Estimated by a model fitted to DFT

Compound	Symmetry	System	Theory	Result
wurtzite gallium mononitride	P63mc	complex formed by Fe at an interstitial site and a Sr atom occupying a Ga lattice site	estimated HSE06 hybrid DFT	binding energy (positive if they attract) (Sr_Ga(0) + Fe_i(+2) → Sr_Ga–Fe_i(+2)) 1.39 eV
4H-carborundum	-	complex formed by antisite Si on the C sublattice and a Sb atom occupying a C lattice site	estimated HSE06 hybrid DFT	binding energy (positive if they attract) (Sb_C(+1) + Si_C(+1) → Sb_C–Si_C(+2)) -0.03 eV
baddeleyite-type hafnium dioxide	-	complex formed by Co at an interstitial site and a Ba atom occupying a Hf lattice site	ML-estimated HSE06 hybrid DFT	binding energy (positive if they attract) (Ba_Hf(-2) + Co_i(+1) → Ba_Hf–Co_i(-1)) 0.84 eV
diamond cubic elemental silicon	-	complex formed by Na at an interstitial site and Li at an interstitial site	surrogate HSE06 hybrid DFT	binding energy (positive if they attract) (Fermi level at the valence band's top) -0.33 eV